Properties predicted by machine learning for materials that may not exist.

| Formula | Symmetry | Case | Method | Result |
|---|---|---|---|---|
| AgMgAlTe$_3$ | Cm | calculated at 300 K | ML-r2SCAN+rVV10 | median MFP of heat-carrying phonons 54 nm |
| Rb$_2$PtI$_2$Cl$_4$ | I4/mmm | - | ML-r2SCAN+U | hole eff. mass (ab plane) 2.11 m_0 |